Q: What does ML-r2SCAN+rVV10 give for non-crystalline Ti0.86Zr0.14O2 (remark: a learned potential made the glass)?
A: The E_form is -3.35 eV per atom.

Q: What does ML-r2SCAN+rVV10 give for non-crystalline In0.03Te0.16S0.81 (remark: a learned potential made the glass)?
A: The E_form is 0.09 eV per atom.